Within ML-r2SCAN+rVV10, the (112) surface of ScGa6 (C2/c) is found to have a work function of 4.25 eV.